Estimates for ideal, clean interfaces

film of NbB2(10-11) on LaTe(100) by ML-estimated r2SCAN+rVV10 → separation work 1.5 J/m²
film of PrHg(110) on MgTiO3(01-12) by ML-estimated r2SCAN+rVV10 (remark: this method failed a lab check: work of separation) → separation work 1.2 J/m²
film of Zr3O(11-23) on In(101) by ML-estimated r2SCAN+rVV10 → separation work 2.7 J/m²
film of Pt(100) on Al(100) by ML-estimated r2SCAN+rVV10 → separation work 6.1 J/m²
Pm-3m Ti3AlC(100) on I4/mmm In(001) by ML-estimated r2SCAN+rVV10 → separation work 2.1 J/m²
film of WSi2(001) on In(110) by ML-estimated r2SCAN+rVV10 → separation work 1.6 J/m²
film of TbMg(100) on BiOF(001) by ML-estimated r2SCAN+rVV10 (remark: this method failed a lab check: work of separation) → separation work 2.8 J/m²
Pb(001) on top of Ti-terminated 312 MAX-type Ti3SiC2(0001) by ML-estimated r2SCAN+rVV10 (remark: this method has passed no lab check, and failed one on pairs that react) → ideal work of separation (W_sep) 2.5 J/m²
film of AgInS2(101) on MgH2(110) by ML-estimated r2SCAN+rVV10 → separation work 0.8 J/m²
film of Co2MnSi(111) on NbSi2(10-11) by ML-estimated r2SCAN+rVV10 → separation work 4.6 J/m²
film of Nb2C(100) on HfC(100) by ML-estimated r2SCAN+rVV10 → separation work 2.5 J/m²
film of Ti3Al(0001) on BaCu2O2(100) by ML-estimated r2SCAN+rVV10 (remark: this method failed a lab check: work of separation) → separation work 2.6 J/m²
Pm-3m RuAl(100) on Cmcm ZrSi2(021) by ML-estimated r2SCAN+rVV10 → separation work 5.7 J/m²
film of TiRu(110) on PdSb2(110) by ML-estimated r2SCAN+rVV10 → separation work 3 J/m²
film of LaPt2(100) on Hf(0001) by ML-estimated r2SCAN+rVV10 → separation work 3.8 J/m²
Pmc21 ScAlN2(010) [wurtzite (10-10)] on P41212 SiO2(001) by ML-estimated r2SCAN+rVV10 → separation work 2.8 J/m²